Approximate values from a learned model for real and hypothetical materials (not simulated directly)

[ML-r2SCAN+U] rhombohedral Ba₄Fe₃HgO₁₂ [R3̄m, No. 166]: Poisson's ratio σ = 0.313
[ML-DFT (r2SCAN)] tetragonal Ca₂In₂OSb₂ [I4/mmm, No. 139]: Poisson's ratio σ = 0.293
[ML-DFT (r2SCAN)] orthorhombic GaSe₈Ti₂V₂ [Imm2, No. 44]: Poisson's ratio σ = 0.256
[ML-DFT (r2SCAN)] tetragonal Ga₄MgRh₅ [P4/mmm, No. 123]: Poisson's ratio σ = 0.296
[ML-r2SCAN+rVV10] orthorhombic As₂Hg₂Zn [P2₁2₁2₁, No. 19]: Poisson's ratio σ = 0.330
[ML-DFT (r2SCAN)] tetragonal Al₄Ni₆Si₃Te₂Ti₃ [P4/nmm, No. 129]: Poisson's ratio σ = 0.255
[ML-DFT (r2SCAN)] triclinic CuEr₂Ge₄O₁₂ [P1̄, No. 2]: Poisson's ratio σ = 0.306
[ML-DFT (r2SCAN)] monoclinic Co₅Ni₂ [C2/m, No. 12]: Poisson's ratio σ = 0.307